Estimates from a network trained on simulations:

ML-r²SCAN+rVV10 run on NdB₆(111) covered by Fe(110), coincidence cell 2 finished: contact potential across the interface = 0.89 eV
ML-r²SCAN+rVV10 run on Fm-3m CoSi2(111) on P-6m2 WC(10-10) finished: contact potential across the interface = -0.29 eV
ML-r²SCAN+rVV10 run on ZrSi₂(010) covered by TaRu(111) finished: contact potential across the interface = -0.69 eV
ML-r²SCAN+rVV10 run on P63/mmc Tl(10-11) on Pnma NiSi(011) finished: contact potential across the interface = -1.08 eV
ML-r²SCAN+rVV10 run on β-MoTe₂(001) covered by Li(100) finished: contact potential across the interface = -1.78 eV
ML-r²SCAN+rVV10 run on Fd-3m LaMg2(111) on P-6m2 LiPd(10-11) finished: contact potential across the interface = -0.56 eV
ML-r²SCAN+rVV10 run on P-6m2 WC(10-10) on Cmcm ZrGe2(021) finished: contact potential across the interface = 0.71 eV
ML-r²SCAN+rVV10 run on YB₁₂(111) covered by MoB(001) finished: contact potential across the interface = -1.29 eV
ML-r²SCAN+rVV10 run on Ca(100) covered by HoAs(100) finished: contact potential across the interface = 1.13 eV
ML-r²SCAN+rVV10 run on Pd₇Se₄(010) covered by Sc₅Si₃(101̄0) finished: contact potential across the interface = -1.79 eV
ML-r²SCAN+rVV10 run on NiSi(011) covered by YB₁₂(100), coincidence cell 3 finished: contact potential across the interface = 0.18 eV
ML-r²SCAN+rVV10 run on hexagonal NbN(101̄0) covered by Sc₂C(0001) finished: contact potential across the interface = -1.42 eV